NH4In4IBr4 (space group Cm) was studied in ML-r²SCAN+rVV10, where its electron effective mass m* equals 0.38 m0. NaBaYBr6 (space group P-31c) was studied in ML-r²SCAN+rVV10, where its electron effective mass m* equals 4.6 m0.